{"formula": "Zr₄Fe₂N", "sg": "Fd-3m, #227", "xc": "ML-r2SCAN", "remark": "without LO-TO splitting", "highest optical phonon frequency at Γ [1/cm]": 502}
{"formula": "LiGa₂PN₄", "sg": "I-4, #82", "xc": "ML-r2SCAN", "remark": "without LO-TO splitting", "highest optical phonon frequency at Γ [1/cm]": 918}
{"formula": "Na₄HgTe₂", "sg": "P4/mmm, #123", "xc": "ML-r2SCAN+rVV10", "remark": "without LO-TO splitting", "highest optical phonon frequency at Γ [1/cm]": 192}
{"formula": "ScGa3N4", "sg": "Cm", "xc": "ML-r2SCANh", "remark": "without LO-TO splitting", "highest optical phonon frequency at Γ [1/cm]": 712}
{"formula": "Sr2V3O8(OH)", "sg": "P21/m", "xc": "ML-r2SCAN+U", "remark": "without LO-TO splitting", "highest optical phonon frequency at Γ [1/cm]": 3363}
{"formula": "VCoTeS3", "sg": "Pm", "xc": "ML-r2SCAN", "remark": "without LO-TO splitting", "highest optical phonon frequency at Γ [1/cm]": 419}
{"formula": "ordered Cs₄.₅Na₁.₅SiTeS₄", "sg": "I-4, #82", "xc": "ML-r2SCAN+rVV10", "remark": "without LO-TO splitting", "highest optical phonon frequency at Γ [1/cm]": 487}
{"formula": "YZr₃HO₄F₆", "sg": "Pmma, #51", "xc": "ML-r2SCAN", "remark": "without LO-TO splitting", "highest optical phonon frequency at Γ [1/cm]": 2113}
{"formula": "Sr₃CoMnO₆", "sg": "C2/c, #15", "xc": "ML-r2SCAN+U", "remark": "without LO-TO splitting", "highest optical phonon frequency at Γ [1/cm]": 625}
{"formula": "Mg₃Al₃P₈W₂", "sg": "P3m1, #156", "xc": "ML-r2SCAN", "remark": "without LO-TO splitting", "highest optical phonon frequency at Γ [1/cm]": 492}
{"formula": "Cs₂ZnAu₄S₄", "sg": "Amm2, #38", "xc": "ML-r2SCAN", "remark": "without LO-TO splitting", "highest optical phonon frequency at Γ [1/cm]": 370}
{"formula": "BaSi₂S₅", "sg": "R-3c, #167", "xc": "ML-r2SCAN", "remark": "without LO-TO splitting", "highest optical phonon frequency at Γ [1/cm]": 628}